Calculated results with some random noise added

## alpha-Al2O3 (R-3c), nearest-neighbour configuration of Y occupying one Al site and Y at a site normally held by Al
approximate HSE06 results
0/-1 level relative to the VBM: 7.61 eV

## MgO (Fm-3m), complex of Sc occupying one Mg site and the F-on-O substitution at nearest-neighbour separation
approximate HSE06 results
+2/+1 thermodynamic level (from VBM): 5.71 eV

## monoclinic ZrO2 (P21/c), La_Zr-Ta_Zr complex
approximate HSE06 results
remark: the host may rearrange around La_Zr–Ta_Zr(+2)
ε(+2/+1) referenced to the valence band edge: 0.17 eV

## HfO2 (Pca21), missing Hf atom
approximate HSE06 results
remark: v_Hf(0) can rearrange into a lower defect; the host may rearrange around v_Hf(0); the host may rearrange around v_Hf(-1); v_Hf can rearrange into a lower defect
ε(0/-1) referenced to the valence band edge: 1.5 eV

## c-Si, complex of Au in place of one Si atom and a Na atom at an interstitial site
approximate HSE06 results
remark: at or just beyond a band edge in HSE06
energy of the +2/+1 transition above the valence band top: 0.56 eV

## wurtzite AlN, Zr atom occupying an Al site beside Ca replacing an Al atom
approximate HSE06 results
0/-1 level, VBM-referenced: 5.21 eV

## hafnon, HfSiO4, nearest-neighbor pair of P on the Si site and La substituting for Hf
approximate HSE06 results
remark: La_Hf–P_Si(-4) has rearranged away from the named sites; some electrons of La_Hf–P_Si(-4) may be the host's own; La_Hf–P_Si(-4) may not be converged
-2/-4 level relative to the VBM: 6.74 eV

## bixbyite Sc2O3, O vacancy
approximate HSE06 results
(0/-1) level measured from the valence band maximum: 4.99 eV

## bixbyite In2O3 (Ia-3), Hf on the In site next to a V_O vacancy
approximate HSE06 results
E(+2/+1) − E_VBM: 2.84 eV

## zincite (ZnO), Zn vacancy beside Ga on the Zn site
approximate HSE06 results
transition level above valence band (+1/0): 0.27 eV

## bulk hexagonal BN, one Al atom in place of a host B atom paired with B on the N sublattice at nearest-neighbour distance
approximate HSE06 results
remark: Al_B–B_N(+4) may not be converged; Al_B–B_N(+3) may not be converged
+4/+3 charge-state transition energy above the VBM: 0.08 eV

## InGaZnO4 (P2/m), 1NN complex of the O vacancy with substitutional Al on the Zn site, an ordered alloy
approximate HSE06 results
transition level for +3/+1 relative to the VBM: 2.03 eV

## hexagonal GaN, nearest-neighbour configuration of N at an interstitial site and As at a site normally held by N
approximate HSE06 results
remark: As_N–N_i(-1) is lower with its parts further apart
0/-1 level relative to the VBM: 2.45 eV

## zinc-blende GaP, vacant Ga site directly beside O substituting for P
approximate HSE06 results
(-1/-2) level measured from the valence band maximum: 0.4 eV

## cubic diamond (C), complex of Be replacing a C atom and a Be atom occupying a C site
approximate HSE06 results
transition level for -1/-2 relative to the VBM: 1.92 eV

## HfZrO4 (Pc), La_Hf-W_Hf pair, an ordered alloy
approximate HSE06 results
transition level above valence band (+1/0): 3.2 eV

## α-quartz SiO2, complex of N on the O sublattice and a vacant O site at nearest-neighbour separation
approximate HSE06 results
remark: N_O–v_O(0) has rearranged away from the named sites
location of ε(0/-1) above the valence band edge: 5.07 eV

## quartz-type GeO2, N on O's site next to interstitial H
approximate HSE06 results
+2/+1 level relative to the VBM: 0.02 eV

## β-Ga2O3, substitutional Zn on the Ga site next to substitutional C on the O site
approximate HSE06 results
ε(-1/-2) above the valence band maximum: 3.99 eV

## rhombohedral LaAlO3 (R-3c), N-on-O substitution with N substituting for O as its nearest neighbour
approximate HSE06 results
position of the +4/+3 level above the VBM: 0.98 eV

## beta-Si3N4, complex of substitutional Al on the Si sublattice and a missing N atom
approximate HSE06 results
remark: at or just beyond a band edge in HSE06
-2/-3 level, VBM-referenced: 5.75 eV